Estimated by a model fitted to DFT

compound  space group  case  functional  remark  result
monoclinic ZrO2  P21/c  C on Zr's site next to interstitial H  estimated DFT-HSE06  shallow levels aren't counted  (3+/2+) thermodynamic transition level above the valence band edge 0.35 eV
diamond cubic silicon  Fd-3m  Ag(Si)-O(i)  estimated DFT-HSE06  -  pairing energy (energy cost of separating the pair) for Fermi energy at the valence band edge 0.64 eV